{"formula": "SrTiPt", "sg": "P4/nmm", "xc": "ML-DFT (r2SCAN)", "stiffness coefficient c13 [GPa]": 40}
{"formula": "HgMgSnS4", "sg": "Imma", "xc": "ML-DFT (r2SCAN)", "stiffness coefficient c13 [GPa]": 58}